At the ML-r2SCAN with HSE06 band edges level, an AuCu contact to Si(100), with segregated Ca (remark: this method failed a lab check) shows an electron barrier of 0.43 eV. At the ML-DFT (r2SCAN) level, trigonal Ge1 O5 Rb6 Te2 Ti1 in No. 164 (remark: without LO-TO splitting) shows a highest zone-center phonon frequency of 889 cm-1. According to ML-RPBE, a (011)-oriented orthorhombic Ni1 Te4 Tl1 surface in No. 71 has an adsorption energy of Cl by RPBE of 0.06 eV. At the ML-DFT (r2SCAN) level, YScO3 in P63cm shows a mean linear thermal expansion at 300 K of 7.4 ppm/K. According to ML-r2SCAN+rVV10, hexagonal Ga2RuO7 (gallium ruthenium oxide) in No. 183 has a formation energy of -1.23 eV/atom. According to ML-DFT (r2SCAN), triclinic DyAlBr6 (dysprosium aluminum bromide) in No. 2 has a bulk modulus of 8.0 GPa. According to ML-r2SCAN+rVV10, orthorhombic Ru4Si3(001) deposited on orthorhombic Bi2MoO6(100) (remark: this method failed a lab check) has a work of separation of 1.63 J/m². At the ML-hybrid DFT (HSE06) level, tetragonal Cl4 Cs2 F2 Pt1 in No. 139 shows a predicted band gap of 3.27 eV.